Surrogate-model predictions for known or invented materials:

According to ML-r²SCAN, CaCrF6 (R-3, #148) has a formation energy per atom of -3.3 eV per atom.
According to ML-r²SCAN, CaHf2Ta2WN6 (Pnma, #62) has a formation energy per atom of -1.4 eV per atom.
At the ML-r²SCANh level, Al3GaBi2Se8 (P1, #1) shows a formation energy per atom of -0.8 eV per atom.
At the ML-r²SCAN level, ScW2Re2C4 (F-43m, #216) shows a formation energy per atom of -0.1 eV per atom.
According to ML-r²SCAN, InGaTe3As2P (Cc, #9) has a formation energy per atom of -0.2 eV per atom.
According to ML-r²SCAN+U, K3Zn2Cu2MoF14 (P2_1, #4) has a formation energy per atom of -2.6 eV per atom.
At the ML-r²SCAN level, ordered Ba0.5Sr2.5Au2 (C2/m, #12) shows a formation energy per atom of -0.6 eV per atom.
According to ML-r²SCAN+rVV10, MgReBr6 (R-3, #148) has a formation energy per atom of -0.9 eV per atom.